Estimates for ideal, clean interfaces

With ML-predicted r2SCAN+rVV10, we obtain for Pt(110)/hexagonal CdSe(10-10) (remark: this method failed a lab check: work of separation) a work of separation of 1.8 J/m². Calculations on LuIr2(100)/Nb3Al2C(100) with ML-predicted r2SCAN+rVV10 yield a work of separation of 4.53 J/m². Calculations on Nb2Se3(10-1)/Ni2In3(01-11) with ML-predicted r2SCAN+rVV10 yield a work of separation of 0.85 J/m². Calculations on Fm-3m Ir(110) on I-43d Bi4Ge3O12(110) with ML-predicted r2SCAN+rVV10 (remark: this method failed a lab check: work of separation) yield a work of separation of 1.97 J/m². Calculations on TmTl(100)/RbSmS2(0001) with ML-predicted r2SCAN+rVV10 (remark: this method failed a lab check: work of separation) yield a work of separation of 0.44 J/m². Calculations on TiAlN2(001) [rock salt (100)]/V5Si3(100) with ML-predicted r2SCAN+rVV10 yield a work of separation of 3.37 J/m². Calculations on rhombohedral GeTe(11-20)/CaCN2(01-12) with ML-predicted r2SCAN+rVV10 yield a work of separation of 0.38 J/m². With ML-predicted r2SCAN+rVV10, we obtain for 4H SiC(11-20)/RbI(100) a work of separation of 0.42 J/m².